Calculated results with some random noise added

wurtzite GaN (P6$_{3}$mc, no. 186), lithium substituting for gallium next to fluorine substituting for nitrogen by approximate hybrid DFT (HSE06) -> pairing energy (Fermi energy at mid-gap, isolated defects minus complex) 2.96 eV
Al2O3 (R-3c), Hf migration by the vacancy mechanism, corundum, on Al's site, paired with a vacancy of Al, charge -2 by approximate DFT (r2SCAN) -> E$_{m}$ in the (0 0 1) plane 2.4 eV
Si (Fd-3m), H migration by the interstitial mechanism, diamond-cubic, charge +1 by approximate DFT (r2SCAN) -> ΔE$_{m}$ for 3D migration 0.03 eV
baddeleyite-type HfO$_{2}$, fluorine interstitial next to nitrogen substituting for oxygen by approximate hybrid DFT (HSE06) (remark: N_O–F_i(+2) can rearrange into a lower defect; the host may rearrange around N_O–F_i(+2); N_O–F_i can rearrange into a lower defect; the host may rearrange around F_i(0); F_i can rearrange into a lower defect) -> pairing energy (($\mathrm{N_{O}}$–$\mathrm{F_{i}}$) (q = +2) from $\mathrm{N_{O}}$ (q = +2) + $\mathrm{F_{i}}$ (q = 0), isolated defects minus complex) 1.55 eV